{"compound": "ArBaLaAuSe5", "space_group": "P21/m, No. 11", "method": "ML-r2SCAN + SOC", "conduction-band spin-splitting constant α [eV Å]": 0.0000}